Learned estimates of DFT results for possibly hypothetical materials (not simulated directly):

Calculations on a film of orthorhombic RuP2 (010) on M-fergusonite PrNbO4 (010) with ML-r2SCAN+rVV10 (remark: this method failed a lab check) yield a work of separation of 0.7 J m⁻².

Calculations on Pmc21 AlGaN2(100) [wurtzite (11-20)] on P213 ZrOS(100) with ML-r2SCAN+rVV10 (remark: this method failed a lab check) yield a work of separation of 2.5 J m⁻².

With ML-r2SCAN+rVV10, we obtain for a film of tetragonal TiAl (001) on orthorhombic Bi2MoO6 (110) (remark: this method failed a lab check) a work of separation of 4.2 J m⁻².

With ML-r2SCAN+rVV10, we obtain for a film of trigonal CaI2 (0001) on MoSi2-type OsAl2 (110) (remark: this method failed a lab check) a work of separation of 0.3 J m⁻².